Rough figures, taken from calculations and perturbed at random

{"compound": "HfO2", "space_group": "Pca21", "system": "Sc_Hf substitutional defect and the Sc-on-Hf substitution on neighbouring sites", "method": "approximate HSE06", "reaction energy gain for Sc_Hf(-1) + Sc_Hf(-1) → Sc_Hf–Sc_Hf(-2) [eV]": -0.02}